Surrogate-model predictions

## Fm-3m ThSe(100) on C2/m Lu2Si2O7(010)
surrogate r2SCAN+rVV10 results
remark: this method failed a lab check: work of separation
work of interfacial separation: 1.4 J m-2

## hexagonal TaB2(10-11) grown on cubic NbRh3(110)
surrogate r2SCAN+rVV10 results
work of interfacial separation: 4.2 J m-2

## tetragonal Mn2Au(001) grown on tetragonal NbTe4(111)
surrogate r2SCAN+rVV10 results
work of interfacial separation: 2 J m-2

## orthorhombic Hf3AlN(010) grown on trigonal BaSb2O6(11-20)
surrogate r2SCAN+rVV10 results
remark: this method failed a lab check: work of separation
work of interfacial separation: 4.2 J m-2